Output of a DFT surrogate for materials that may not exist

Task: estimate the ML-DFT (r2SCAN) result for Sc6RhZn5 (Cmmm).
Answer: plasma frequency 3.58 eV

Q: What does ML-DFT (r2SCAN) give for BaFeAm2S5 (I4/mcm)?
A: The plasma frequency is 0.79 eV.

Q: What does ML-r2SCAN+rVV10 give for La6NiTe2 (P-62m)?
A: The plasma frequency is 1.98 eV.

Task: estimate the ML-DFT (r2SCAN) result for Ba10Tm5Pt7Au4 (P-43m).
Answer: plasma frequency 1.83 eV

Q: What does ML-r2SCAN+rVV10 give for K4La6OsI14 (P4/mnc)?
A: The plasma frequency is 0.78 eV.

Task: estimate the ML-DFT (r2SCAN) result for GaZn2 (Cmm2).
Answer: plasma frequency 8.61 eV

Q: What does ML-DFT (r2SCAN) give for Zr4CuNi3 (Pmm2)?
A: The plasma frequency is 3.21 eV.

Task: estimate the ML-DFT (r2SCAN) result for MgInCo2Mo4W4 (Pmm2).
Answer: plasma frequency 2.65 eV

Task: estimate the ML-DFT (r2SCAN) result for SrMg2Sn2 (P-6m2).
Answer: plasma frequency 2.39 eV

Q: What does ML-DFT (r2SCAN) give for Y3Zn3Ge2 (Cmcm)?
A: The plasma frequency is 2.49 eV.

Q: What does ML-r2SCAN, from the Fermi surface give for HfCuAl (Cmmm)?
A: The mean plasma frequency is 3.99 eV.

Task: estimate the ML-DFT (r2SCAN) result for Ba2VReO6 (P-4m2).
Answer: plasma frequency 2.02 eV

Q: What does ML-DFT (r2SCAN) give for LaCuNiSn (Pmmm)?
A: The plasma frequency is 4.28 eV.

Task: estimate the ML-r2SCAN+rVV10, from the Fermi surface result for CaCoAs2 (P4/nmm).
Answer: mean plasma frequency 4.85 eV

Q: What does ML-DFT (r2SCAN) give for La2CuPt3Al2 (P3m1)?
A: The plasma frequency is 4.49 eV.

Q: What does ML-DFT (r2SCAN) give for Ba3Zn4Sn4 (Immm)?
A: The plasma frequency is 2.43 eV.